Estimated by a model fitted to DFT

estimated r2SCAN+rVV10 predicts that Ni₃P(110) [I4̄] on a RuSb₂(010) [Pnnm] substrate (remark: this method failed a lab check: work of separation) has an interface separation energy of 2.02 J/m².
estimated r2SCAN+rVV10 predicts that LaRh₂(110) [Fd3̄m] on a SrRuO₃(010) [Pnma] substrate has an interface separation energy of 3.29 J/m².